ML-r²SCAN gives Y₄Mg₃Au (P4/mmm, No. 123) a longitudinal sound speed of 4.20 km/s.

ML-r²SCAN gives Ir₂ZnGa (Fm-3m, No. 225) a longitudinal sound speed of 4.97 km/s.

ML-r²SCAN gives SrCaMg5Sb4P2 (C2) a longitudinal sound speed of 4.63 km/s.

ML-r²SCAN predicts that Mg₂ZnF₈ (P-1, No. 2) has a longitudinal sound speed of 5.44 km/s.